Estimates, from a fitted model

For each compound: ML-estimated lowest direct gap [eV]; ML-estimated band gap [electron-volts]; ML-estimated Young's modulus [GPa]
S₇Te₂Zn₂ (Fd-3m) = 2.32 1.9 43
EuMoO₄ = 1.89 2.4 110
SiBi₂H₁₆C₆Br₂ = 3.61 2.8 16
Br₆CeK₃ = 3.17 3.2 19
BiHSe = 1.08 0.75 33
Ag₂Eu₃S₈Si₂ = 2.41 2.3 58
Nd₂S₂Sb₄Te₇ = 0.58 0.50 49
V0.04W0.96S2 = 1.69 2.0 100